A fitted model's guesses (not calculations)

Calculations on monoclinic Al11 Mn1 Y1(11-3) in C2/m, no. 12 with ML-r2SCAN yield a work function Φ of 4.12 eV. Calculations on interstitial H in Lu2WO6 in P212121 with ML-r2SCAN with HSE06 band edges (remark: further charges may be stable) yield a (0/-) level relative to the valence band maximum of 4.56 eV. Calculations on hexagonal Ga1 Ni1 P1 in P63/mmc, no. 194 with ML-r2SCAN yield a modulus of rigidity of 37.3 GPa. Calculations on triclinic F14 K9 O2 in P1, no. 1 with ML-r2SCAN+rVV10 yield an effective hole mass of 30.2 mₑ. With ML-r2SCAN+rVV10 with HSE06 band edges, we obtain for I4/mcm Cr5B3(101) on F-43m AlSb(100) (remark: this method failed a lab check) a Schottky barrier height for electrons of 1.05 eV. Calculations on amorphous Y10B24Te66 (at.%) with ML-r2SCAN+rVV10 (remark: a learned potential made the glass) yield a ΔE_f of -0.16 eV/atom. Calculations on amorphous Zn44Sn30Y16Nb10 oxide with ML-r2SCAN+rVV10 (remark: a learned potential made the glass) yield a ΔE_f of -2.19 eV/atom. With ML-r2SCAN+rVV10 with HSE06 band edges, we obtain for Fe incorporated on the In sublattice in tetragonal ordered In0.5Al0.5As in I-42d, no. 122 (remark: further charges may be stable) a (0/-) level relative to the valence band maximum of 0.87 eV. Calculations on P63/mmc Ru(10-10) on R-3m BaTiF6(11-20) with ML-r2SCAN+rVV10 (remark: this method failed a lab check) yield a separation work of 0.56 J/m2. With ML-r2SCAN+rVV10 with HSE06 band edges, we obtain for an Ag (001) coating on PbF2 (111) (fluorite type) a Schottky barrier height for electrons of 2.08 eV. With ML-HSE06 + SOC, we obtain for the AlGaSb (Al fraction 0.9375)/In0.5Ga0.5P0.75Sb0.25 heterojunction on a (001) InP substrate (remark: this method failed a lab check) a conduction band offset ΔE_c (positive if lower in Al0.9375Ga0.0625Sb) of -0.40 eV. With ML-r2SCAN, we obtain for Ti3VIr2O in Fd-3m a ħω_p (r²SCAN) of 1.86 eV.